Calculated results with some random noise added

Q: What does approximate HSE06 give for the +1 state of F_O + V_O complex in SnO2 (rutile) (remark: The lowest form has the vacancy as far from the guest as the definition allows, so they may repel, and be kept together only by the definition; In r2SCAN, at the highest saddle, a mostly filled level lies 0.13 eV above the host's conduction edge, so with that method's gap the defect may not hold this charge there)?
A: The energy barrier for diffusion (excluding formation) (in all three dimensions) is 2.54 eV.